Al2GeO4(010) surface in Ama2, from the bulk band edges by ML-r2SCAN => ionization energy 7.06 eV
YGaSnO5 in P2/m by ML-HSE06 => electronic part of the relative permittivity (εel) 3.59
CaSi2SnO7 in R3 by ML-r2SCAN => effective hole mass 6.4 mₑ
HfPbAu2F16 in C2/c by ML-HSE06 => predicted energy band gap 3.27 eV
AuGa contact to AlSb(001) by ML-r²SCAN with HSE06 band edges (remark: this method failed a lab check) => Schottky barrier Φn 1.03 eV
YFeNiC2 in C2 by ML-r2SCAN => ωp 2.35 eV
non-crystalline 64.3P2O5·26.1SnO2·9.6Al2O3 by ML-r2SCAN (remark: a learned potential made the glass) => total dielectric constant (electronic + ionic) 5.74
PbSe2 in P63mc, (11-20) surface by ML-r2SCAN => surface energy 0.26 J/m²
K4Mn2W2N7 in P-1 by ML-r2SCAN => bulk modulus B 50.7 GPa
Fe5Ni2Pt3Rh3 in Cmcm by ML-r2SCAN => predicted energy band gap 0.00 eV
ZnV2O6 in C2/c by ML-r2SCAN => E_form -2.33 eV/atom
Ni3In4O9 in R32 by ML-r²SCAN0 => electronic part of the relative permittivity (εel) 4.17
Sr6AgRh5 in Cmmm by ML-r2SCAN => E_form -0.13 eV/atom
Mg4Se3S in I-42m, temperature: 300 by ML-r2SCAN => direction-averaged phonon thermal conductivity of the isotopically pure crystal at room temperature from the Boltzmann transport equation with r2SCAN 17.6 W/mK
Fr2MnF4 in I4/mmm by ML-HSE06 => predicted energy band gap 4.67 eV
Gd3PuAu5O14 in P4_2/mnm by an ML model of an optimally tuned hybrid with spin-orbit coupling => predicted energy band gap 2.81 eV